Surrogate-model predictions

We ran surrogate r2SCAN+rVV10 on orthorhombic Ag2BaSnSe4(010) covered by trigonal Mg3Sb2(10-11) and found that its work of separation is 0.4 J/m². When rhombohedral RbErO2(10-14) covered by cubic YB12(110) is calculated with surrogate r2SCAN+rVV10 (remark: this method failed a lab check: work of separation), the work of separation is 1.6 J/m².